formula & symmetry & system & method & remark & result \\
\hline
BaSr2MgSi2O8 & P-3m1 & interstitial H, in the growth that favours it most & ML-r2SCAN with HSE06 band edges & further charges may be stable & formation energy with Fermi level in mid gap 1.54 eV \\
orthorhombic Ba4Hf3Be2Hg2O14 & Fmm2 & N_O, in the growth that favours it most & ML-r2SCAN with HSE06 band edges & further charges may be stable & formation energy with Fermi level in mid gap 4.20 eV \\
cubic CuBC4N4 (copper(I) tetracyanoborate) & P-43m & Li_i & an ML model of the study of a defect (r2SCAN, against HSE06's band edges) & further charges may be stable & defect's formation energy in mid-gap, under the growth that favours it 1.55 eV \\
trigonal Cu2GaAlO4 & P-3m1 & Mg_Ga, in the growth that favours it most & ML-r2SCAN with HSE06 band edges & further charges may be stable & formation energy with Fermi level in mid gap -0.24 eV \\
monoclinic BaPt(PO4)2 & C2/m & Cl_O, in the growth that favours it most & ML-r2SCAN with HSE06 band edges & further charges may be stable & formation energy with Fermi level in mid gap 2.20 eV \\
cubic pyrochlore scandium digermanate & - & Cu_i & an ML model of the study of a defect (r2SCAN, against HSE06's band edges) & further charges may be stable & defect's formation energy in mid-gap, under the growth that favours it 3.98 eV \\
B3 magnesium monosulfide & - & N_S, in the growth that favours it most & ML-r2SCAN with HSE06 band edges & further charges may be stable & formation energy with Fermi level in mid gap 1.66 eV \\
monoclinic NbSbO4 & Cc & Cl_O & an ML model of the study of a defect (r2SCAN, against HSE06's band edges) & further charges may be stable & defect's formation energy in mid-gap, under the growth that favours it 1.18 eV \\
orthorhombic La3TaO7 & Cmcm & Gd_La & an ML model of the study of a defect (r2SCAN, against HSE06's band edges, with one trapped carrier's self-interaction removed) & further charges may be stable & defect's formation energy in mid-gap, under the growth that favours it -0.09 eV \\
NZP-type BaZr4(PO4)6 & - & Cl_O, in the growth that favours it most & ML-r2SCAN with HSE06 band edges & further charges may be stable & formation energy with Fermi level in mid gap 1.06 eV \\
orthorhombic MgCuP & Pnma & O_P, in the growth that favours it most & ML-r2SCAN with HSE06 band edges & further charges may be stable & formation energy with Fermi level in mid gap 3.08 eV \\
CO2 & Pa-3 & N on O's site & an ML model of the study of a defect (r2SCAN+rVV10, against HSE06's band edges) & further charges may be stable & defect's formation energy in mid-gap, under the growth that favours it 3.97 eV \\
monoclinic SrCa5O6 & C2/m & H_i, in the growth that favours it most & ML-r2SCAN with HSE06 band edges & further charges may be stable & formation energy with Fermi level in mid gap 1.46 eV \\
tetragonal In2TeO4 & I4/m & Sb_Te & an ML model of the study of a defect (r2SCAN+rVV10, against HSE06's band edges) & further charges may be stable & defect's formation energy in mid-gap, under the growth that favours it 0.92 eV \\
rhombohedral LiTaO3 (lithium metatantalate) & R-3 & Ta_Li, in the growth that favours it most & ML-r2SCAN with HSE06 band edges & further charges may be stable & formation energy with Fermi level in mid gap -2.27 eV \\
monoclinic SrGa2O4 (strontium gallate) & P2_1/c & La_Sr, in the growth that favours it most & ML-r2SCAN with HSE06 band edges & further charges may be stable & formation energy with Fermi level in mid gap -1.03 eV \\